Machine-learning estimates, not calculations

1. P63/mmc InSe(0001)/Ibam Ba2ZnBi2(011) stack: ML-estimated r2SCAN+rVV10 ideal work of separation (W_sep) 0.4 J m⁻²
2. P4/nmm SnO(001)/P41212 MgAs4(101) stack: ML-estimated r2SCAN+rVV10 ideal work of separation (W_sep) 0.3 J m⁻²
3. R-3m Ti5Al2C3(0001)/P42/nmc HfO2(101) stack: ML-estimated r2SCAN+rVV10 (remark: this method failed a lab check: work of separation) ideal work of separation (W_sep) 2.5 J m⁻²
4. P21/c GeS2(001)/I4/m Ga2Te5(100) stack: ML-estimated r2SCAN+rVV10 ideal work of separation (W_sep) 0.2 J m⁻²
5. Pm-3m HoTl(111)/P42/mnm MgF2(101) stack: ML-estimated r2SCAN+rVV10 (remark: this method failed a lab check: work of separation) ideal work of separation (W_sep) 1 J m⁻²
6. R-3m PtTe(0001)/P42/mnm IrO2(101) stack: ML-estimated r2SCAN+rVV10 ideal work of separation (W_sep) 0.9 J m⁻²
7. Fd-3m YRh2(110) on P42/nmc ZrO2(100): ML-estimated r2SCAN+rVV10 (remark: this method failed a lab check: work of separation) ideal work of separation (W_sep) 2 J m⁻²
8. baddeleyite-structured HfO2(−111) with a Zn(0001) overlayer: ML-estimated r2SCAN+rVV10 (remark: this method failed a lab check: a work of adhesion's change between two substrates) separation work 0.7 J m⁻²
9. Cmc21 MoP2(010)/Pnma Ni3B(001) stack: ML-estimated r2SCAN+rVV10 ideal work of separation (W_sep) 4.2 J m⁻²
10. Cccm SrGa2Te4(110)/F-43m BAs(111)B stack: ML-estimated r2SCAN+rVV10 ideal work of separation (W_sep) 1.1 J m⁻²
11. I41/amd WB(001)/Pnma MoGe2(001) stack: ML-estimated r2SCAN+rVV10 ideal work of separation (W_sep) 3.4 J m⁻²
12. Immm CsS(010)/P41212 SiO2(101) stack: ML-estimated r2SCAN+rVV10 ideal work of separation (W_sep) 1.7 J m⁻²
13. Pm-3m ScPt3(100)/Fm-3m NbN(100) stack: ML-estimated r2SCAN+rVV10 ideal work of separation (W_sep) 3.1 J m⁻²
14. Fm-3m Au(100)/Pmn21 TaIrTe4(001) stack: ML-estimated r2SCAN+rVV10 ideal work of separation (W_sep) 0.9 J m⁻²
15. I41/amd CaCrO4(100)/P-4m2 HgCdTe2(100) [zincblende (110)] stack: ML-estimated r2SCAN+rVV10 ideal work of separation (W_sep) 0.5 J m⁻²
16. I4/mmm In(110) on P2/c MgWO4(010): ML-estimated r2SCAN+rVV10 (remark: this method failed a lab check: work of separation) ideal work of separation (W_sep) 0.3 J m⁻²
17. P4/mmm CuAu(110)/P21/m ZrS3(001) stack: ML-estimated r2SCAN+rVV10 (remark: this method failed a lab check: work of separation) ideal work of separation (W_sep) 0.6 J m⁻²
18. C2/m Pt3Si(10-1)/Fm-3m LaBi(100) stack: ML-estimated r2SCAN+rVV10 ideal work of separation (W_sep) 2.1 J m⁻²
19. Cmcm AgCuS(010)/Fd-3m ZnAl2O4(110) stack: ML-estimated r2SCAN+rVV10 ideal work of separation (W_sep) 0.8 J m⁻²
20. Fm-3m YH2(111)/Fm-3m Al(111) stack: ML-estimated r2SCAN+rVV10 ideal work of separation (W_sep) 1.5 J m⁻²
21. P6/mmm LaZn5(11-21)/Pmn21 AgCd2GaS4(100) stack: ML-estimated r2SCAN+rVV10 (remark: this method failed a lab check: work of separation) ideal work of separation (W_sep) 1.5 J m⁻²
22. I4/mcm Co2B(110)/R-3 SbI3(01-12) stack: ML-estimated r2SCAN+rVV10 (remark: this method failed a lab check: work of separation) ideal work of separation (W_sep) 2.1 J m⁻²
23. P63mc AlN(10-10)/Pmc21 ScAlN2(100) [wurtzite (11-20)] stack: ML-estimated r2SCAN+rVV10 ideal work of separation (W_sep) 2.1 J m⁻²
24. P42/mnm MoO2(001)/I4/mmm Ba2HfS4(001) stack: ML-estimated r2SCAN+rVV10 (remark: this method failed a lab check: work of separation) ideal work of separation (W_sep) 1.3 J m⁻²
25. P63/mmc Ru2B3(10-12) on I4/mmm Ba2ZrO4(110): ML-estimated r2SCAN+rVV10 (remark: this method failed a lab check: work of separation) ideal work of separation (W_sep) 1.8 J m⁻²
26. P63/mmc Co(0001) on Pm-3m Na3OCl(110): ML-estimated r2SCAN+rVV10 (remark: this method failed a lab check: work of separation) ideal work of separation (W_sep) 0.6 J m⁻²
27. F-43m ZnSe(100)/P-4m2 Ga2AsP(112) [zincblende (110)] stack: ML-estimated r2SCAN+rVV10 ideal work of separation (W_sep) 0.5 J m⁻²
28. P213 CoSi(110)/P63/mcm Hf5Ge3(10-10) stack: ML-estimated r2SCAN+rVV10 ideal work of separation (W_sep) 4 J m⁻²
29. Pm-3m TiRe(100)/P63/mmc V2AlC(10-10) stack: ML-estimated r2SCAN+rVV10 ideal work of separation (W_sep) 3.3 J m⁻²
30. I4/mcm Ta2B(211) on P4/mmm MnIr(110): ML-estimated r2SCAN+rVV10 ideal work of separation (W_sep) 4.8 J m⁻²
31. Fm-3m SnF3(100)/F-43m CdSe(100) stack: ML-estimated r2SCAN+rVV10 ideal work of separation (W_sep) 0.5 J m⁻²
32. Pm-3m HfRu(111)/Pnma Pt3Ge2(100) stack: ML-estimated r2SCAN+rVV10 ideal work of separation (W_sep) 4.3 J m⁻²